Machine-learning estimates, not calculations

When trigonal titanium diselenide (0001)/hexagonal niobium diboride (0001) is calculated with ML-estimated r²SCAN+rVV10, the work of separation is 2.54 J/m².
When orthorhombic palladium monogermanide (011)/tetragonal diplatinum silicide (101) is calculated with ML-estimated r²SCAN+rVV10, the work of separation is 2.11 J/m².
We ran ML-estimated r²SCAN+rVV10 on cubic praseodymium dihydride (111)/trirutile magnesium antimonate (001) (remark: this method failed a lab check: work of separation) and found that its work of separation is 3.79 J/m².
When P6222 NbGe2(0001) on P63/mcm Ta5N6(0001) is calculated with ML-estimated r²SCAN+rVV10, the work of separation is 2.96 J/m².
We ran ML-estimated r²SCAN+rVV10 on cubic calcium (100)/fcc copper (100) and found that its work of separation is 1.96 J/m².
We ran ML-estimated r²SCAN+rVV10 on K(110) on In2O3(110) (bixbyite structure) (remark: this method failed a lab check: a work of adhesion's change between two substrates) and found that its work of separation is 1.26 J/m².
When cubic holmium monotelluride (100)/hexagonal lithium phosphide (10-10) is calculated with ML-estimated r²SCAN+rVV10 (remark: this method failed a lab check: work of separation), the work of separation is 0.65 J/m².
We ran ML-estimated r²SCAN+rVV10 on Cu(001) on LaGaO3(010) (orthorhombic perovskite structure) (remark: this method failed a lab check: a work of adhesion's change between two substrates) and found that its work of separation is 1.93 J/m².
We ran ML-estimated r²SCAN+rVV10 on pyrochlore bismuth ruthenate (100)/rhombohedral barium hexafluorogermanate (10-10) (remark: this method failed a lab check: work of separation) and found that its work of separation is 0.45 J/m².
When orthorhombic perovskite neodymium scandate (001)/rhombohedral Ba3Nb2O8 (01-12) is calculated with ML-estimated r²SCAN+rVV10, the work of separation is 1.41 J/m².
When cubic zirconium nitride (100)/orthorhombic barium iodide (100) is calculated with ML-estimated r²SCAN+rVV10 (remark: this method failed a lab check: work of separation), the work of separation is 0.49 J/m².
We ran ML-estimated r²SCAN+rVV10 on cubic LuMg (110)/hexagonal tungsten carbide (11-20) and found that its work of separation is 4.15 J/m².
When cubic SrMg (110)/Co2Si-type dinickel germanide (001) is calculated with ML-estimated r²SCAN+rVV10, the work of separation is 2.63 J/m².
We ran ML-estimated r²SCAN+rVV10 on P63/mmc Mg(0001) on Pmmn Cu3Al(100) and found that its work of separation is 2.08 J/m².
When a film of tantalum (110) on orthorhombic perovskite-type lanthanum gallate (120) is calculated with ML-estimated r²SCAN+rVV10 (remark: this method failed a lab check: a work of adhesion's change between two substrates), the work of separation is 2.61 J/m².
When P63/mmc LaSeF(10-12) on Fm-3m LiI(111) is calculated with ML-estimated r²SCAN+rVV10, the work of separation is 0.84 J/m².